Rough figures, taken from calculations and perturbed at random.

For reference, the approximate r²SCAN E$_{m}$ (3D, upper bound) for S migration by the interstitial mechanism in GeO2 (P42/mnm, rutile, charge +2) is 3.07 eV.
The table lists the approximate r²SCAN E$_{bind}$ (positive means attraction) for (O$_{As}$–H$_{i}$)$^{2+}$ formed from O$_{As}^{+}$ + H$_{i}^{+}$ for the O–H complex (O$_{As}$–H$_{i}$) in B3 AlAs as about 0.47 eV.
Turning to diffusion of interstitial He in fcc Al, the approximate r²SCAN ΔE$_{m}$ for 3D migration amounts to 0.43 eV.
If approximate r²SCAN+rVV10 with HSE06 band edges is used for Pd$_{3}$P$_{2}$S$_{8}$(0001) covered by BaTe(100), the resulting ΔE$_{c}$ (BaTe relative to Pd$_{3}$P$_{2}$S$_{8}$) is 1.1 eV.
Note that the approximate HSE E$_{bind}$ (positive means attraction) for neutral pair from neutral constituents for F on O's site next to Mg on Sc's site in cubic Sc2O3 (Ia-3) is 4.96 eV.
Our approximate HSE estimate of the ΔE$_{m}$ for 3D migration for diffusion of interstitial P in zinc-blende ZnTe (+1 charge state) is about 0.68 eV.
For a vacancy of O next to a vacancy of O in cubic Y2O3 (Ia-3), we find the approximate HSE (4+/3+) charge transition level below the CBM to be about 3.29 eV.
Entry for diffusion of interstitial Ga in garnet Y$_{3}$Al$_{5}$O$_{12}$ (+3 charge state): approximate HSE ΔE$_{m}$ for 3D migration = 1.39 eV.
The E$_{m}$ (3D, upper bound) obtained with approximate r²SCAN for O-vacancy-assisted migration of O-site S in monoclinic HfO$_{2}$ (+2 charge state) is 2.68 eV.
If you need the E$_{m}$ (3D, upper bound) for diffusion of interstitial Ta in orthorhombic YF$_{3}$ (+5 charge state) (remark: The lowest form's or the saddle's largest moves, in the smaller cell and then in HSE06, add up to over 0.8 Å, so HSE06's value is less sure), approximate r²SCAN gives about 1.5 eV.
The approximate r²SCAN+rVV10 with HSE06 band edges value of the ΔE$_{c}$ (Mo$_{0.25}$W$_{0.75}$S$_{2}$ relative to ZrSeS) for a Mo$_{0.25}$W$_{0.75}$S$_{2}$/ZrSeS van der Waals heterostructure is 1.01 eV.
The predicted segregation energy per point defect for a Σ17(223) grain boundary in Co with N in hole 1, using approximate r²SCAN, is about -0.38 eV.
The short answer is that the approximate r²SCAN+rVV10 with HSE06 band edges ΔE$_{c}$ (BP relative to SnSe) for SnSe(100) [Pnma] covered by BP(110) is about 1.20 eV.
For BaZnF$_{4}$(010) covered by MgB$_{7}$(010), the ΔE$_{v}$ (MgB$_{7}$ relative to BaZnF$_{4}$) expected from approximate r²SCAN+rVV10 with HSE06 band edges is about 5.87 eV.
Approximate r²SCAN segregation energy relative to bulk silicon for the Ge/Si(001) heterojunction with P on an interfacial Ge or Si site (sheet concentration of 1.69×10¹⁴ atoms/cm²): 0.10 eV.
